A fitted model's guesses

| crystal | space group | case | theory | remark | result |
|---|---|---|---|---|---|
| Sc5Ga4Ge12Pd15 | P-43m, No. 215 | - | ML-r2SCAN | - | ωp 3.32 eV |
| Cd2GdTaO6 | P21/c, No. 14 | - | ML-r2SCAN | - | high-frequency dielectric constant ε∞ (r2SCAN) 4.83 |
| Sc4MnZnGa2Rh | P-6 | - | ML-r2SCAN | - | ωp 2.83 eV |
| Ca2Sc3Mn3Si5Ni2 | P21/m, No. 11 | - | ML-r2SCAN | - | resistivity ρ at 300 K 131 micro-ohm cm |
| potassium hexabromoplatinate(IV) | Fm-3m, No. 225 | (211) facet, from the bulk band edges | ML-HSE06 | - | ionisation energy 7.26 eV |
| Ca2Cu3AlGa4 (112) surface | P-4m2, No. 115 | - | ML-RPBE | - | ΔE_N (RPBE) -0.20 eV |
| Sr2RhTaS6 | P21/c, No. 14 | vacancy-mediated S self-diffusion, ion charge: -2, path: the easiest | ML-r²SCAN+U on a learned potential's paths | - | migration energy 0.91 eV |
| Ni2GeO4 | Fd-3m | - | ML-PBEsol+U | without LO-TO splitting | ω_max(Γ) 748 1/cm |